Estimates for ideal, clean interfaces

With surrogate r2SCAN+rVV10, we obtain for tetragonal Si3Ge (110) [diamond structure (100)] grown on orthorhombic CaTiO3 (010) an ideal work of separation (W_sep) of 1.72 J m⁻².

Calculations on cubic HoRh (110) grown on cubic Al (100) with surrogate r2SCAN+rVV10 yield an ideal work of separation (W_sep) of 3.04 J m⁻².

Calculations on hexagonal CaIn2P2 (0001) grown on trigonal Ge2As2Te5 (0001) with surrogate r2SCAN+rVV10 yield an ideal work of separation (W_sep) of 1.22 J m⁻².

Calculations on P-3m1 SiTe2(0001) on P63mc MoN(11-20) with surrogate r2SCAN+rVV10 yield an ideal work of separation (W_sep) of 1.62 J m⁻².

With surrogate r2SCAN+rVV10, we obtain for I41md TaAs(103) on P-3m1 AgScSe2(10-10) (remark: this method failed a lab check: work of separation) an ideal work of separation (W_sep) of 0.65 J m⁻².

Calculations on the Ti-ended Ti3SiC2 (0001)–RuAl (110) interface with surrogate r2SCAN+rVV10 (remark: this method has passed no lab check, and failed one on pairs that react) yield a separation work of 4.92 J m⁻².

Calculations on orthorhombic Pd3Te2 (010) grown on cubic V (100) with surrogate r2SCAN+rVV10 yield an ideal work of separation (W_sep) of 3.76 J m⁻².

With surrogate r2SCAN+rVV10, we obtain for the Sc-ended ScB2 (11−21)–Ni (001) interface (remark: this method has passed no lab check, and failed one on pairs that react) a separation work of 3.9 J m⁻².